Rough figures, taken from calculations and perturbed at random.

The short answer is that the approximate r2SCAN+rVV10 with HSE06 band edges CBM of the film relative to the substrate for orthorhombic InGaN2(100) [wurtzite (11-20)] on top of tetragonal Zn3P2(001) is -0.41 eV.
The approximate r2SCAN+rVV10 with HSE06 band edges result for the CBM of the film relative to the substrate of pyrochlore-type La2Zr2O7(110) on top of cubic HfPdSn(110) is about 1.90 eV.
Using approximate r2SCAN+rVV10 with HSE06 band edges, we find that the CBM of the film relative to the substrate for cubic GaSb(110) on top of orthorhombic GeS(100) is -1.2 eV.
With the approximate r2SCAN+rVV10 with HSE06 band edges functional, the CBM of the film relative to the substrate for α-Ge3N4(10-10) on top of cubic InAs(110) works out to 2.09 eV.
According to approximate r2SCAN+rVV10 with HSE06 band edges, the CBM of the film relative to the substrate for cubic GaSb(110) on top of cubic AlP(110) equals about -0.07 eV.
The approximate r2SCAN+rVV10 with HSE06 band edges number for the CBM of the film relative to the substrate of rhombohedral SrNiF6(11-20) on top of cubic CrN(100) is -0.21 eV.
Density functional theory with approximate r2SCAN+rVV10 with HSE06 band edges puts the CBM of the film relative to the substrate for rhombohedral perovskite CsGeI3(11-20) on top of orthorhombic RuP2(101) at 1.05 eV.
